Estimates, from a fitted model

EuGa3(LaO3)4 datasheet
ML-estimated band gap (typ.): 4.3 electron-volts
Ba2Mn2S2N datasheet
ML-estimated band gap (typ.): 1.1 electron-volts
La1.07Ti0.93O2.28N0.66 datasheet
ML-estimated band gap (typ.): 2.6 electron-volts
NaTiAsO5 datasheet
ML-estimated band gap (typ.): 3.2 electron-volts
Li0.5GeEu1.75S3.8Se0.2 datasheet
ML-estimated band gap (typ.): 2.1 electron-volts
Na2AlSe2S datasheet
ML-estimated band gap (typ.): 2.3 electron-volts
Cs2SBr6 datasheet
ML-estimated band gap (typ.): 2.0 electron-volts
Na2TiO3 datasheet
ML-estimated band gap (typ.): 4.3 electron-volts